According to ML-r2SCAN+rVV10 with HSE06 band edges, a MgO(100) [Fm-3m]/Ba2OTe(001) [P4/nmm] heterostructure has a ΔE_v (MgO relative to Ba2OTe) of -1.72 eV.